Machine-learning estimates, not calculations

ZnF2(100) on top of LaTaO4(001)
functional: estimated r2SCAN+rVV10
work of separation: 1.4 J/m²

W(110) on CoSi2(111) (fluorite structure)
functional: estimated r2SCAN+rVV10
remark: this method has passed no lab check, and failed one on pairs that react
work of separation: 4.5 J/m²

KHoS2(0001) on top of AlP(111)A
functional: estimated r2SCAN+rVV10
work of separation: 0.3 J/m²

AlF3(11-20) on top of RbPrSe2(10-11)
functional: estimated r2SCAN+rVV10
work of separation: 0.5 J/m²

MgTe2(100) on top of CaMoO4(112)
functional: estimated r2SCAN+rVV10
work of separation: 0.6 J/m²

AuZn(110) on top of FeSi(110)
functional: estimated r2SCAN+rVV10
remark: this method failed a lab check: work of separation
work of separation: 2.8 J/m²

SnS(100) on top of BeO(10-10)
functional: estimated r2SCAN+rVV10
work of separation: 0.5 J/m²

Cr3C(011) on top of Sn(110)
functional: estimated r2SCAN+rVV10
work of separation: 2.9 J/m²

Nb4N5(100) on top of Fe(110)
functional: estimated r2SCAN+rVV10
work of separation: 2.8 J/m²

NiTe2(0001) on top of NbTe2(20-1)
functional: estimated r2SCAN+rVV10
work of separation: 0.4 J/m²

TaN(11-20) (P-6m2) on top of NiB(110)
functional: estimated r2SCAN+rVV10
work of separation: 3.7 J/m²

Hf2Si(211) on top of PdSi(101)
functional: estimated r2SCAN+rVV10
work of separation: 3.2 J/m²